| Crystal | Symmetry | Functional | Electron effective mass m* [m₀] |
|---|---|---|---|
| ZnBAlS4 | I-4 | ML-r²SCAN | 0.51 |
| Ca6N3H2Cl | P-3m1 | ML-r²SCAN | 1.17 |
| RhSbO4 | Pnc2 | ML-r²SCAN | 1.17 |
| C9H16N2O7S | P2_1 | ML-r2SCAN+rVV10 | 8.8 |
| CsRb3Ag2P2 | Pm | ML-r2SCAN+rVV10 | 0.40 |
| Tl4BaPu3O12 | Im-3m | ML-r²SCAN | 3.6 |
| Ba4BrNO6 | P2_12_12_1 | ML-r2SCAN+U | 2.54 |
| NaLiCdBr4 | Imma | ML-r2SCAN+rVV10 | 0.39 |
| ScSiO2N | C2/m | ML-r²SCAN | 2.50 |
| TlBSe2 | R-3m | ML-r²SCAN | 0.65 |
| Zn2AuSbO6 | P2/m | ML-r2SCAN+rVV10 | 0.97 |
| CuFe2Br8 | P-1 | ML-r2SCAN+U+rVV10 | 12.2 |
| Fr2AgScF6 | Fm-3m | ML-r²SCAN | 0.50 |
| CaPt2Te2 | P3_221 | ML-r²SCAN | 0.51 |
| CoInGaO4 | Fddd | ML-r2SCAN+U | 0.273 |
| K2TlInCl4 | P2/m | ML-r2SCAN+rVV10 | 0.59 |
| Sr3Y8MgSe8O8 | C2/c | ML-r2SCAN+rVV10 | 0.86 |
| NH4BaCl3 | P1 | ML-r2SCAN+rVV10 | 0.45 |
| Cs2TlBr7 | I4/mmm | ML-r2SCAN+rVV10 | 0.34 |
| CuMn4O8 | C2/m | ML-r2SCAN+U | 1.98 |
| YFO | F-43m | ML-r²SCAN | 1.33 |
| AmReBr9 | P6_3/mmc | ML-r²SCAN | 4.1 |
| C4H8CuBr2O6 | P2_1/c | ML-r2SCAN+rVV10 | 21.4 |
| Ag3Sc(AsO4)2 | C2/m | ML-r2SCAN+U | 0.40 |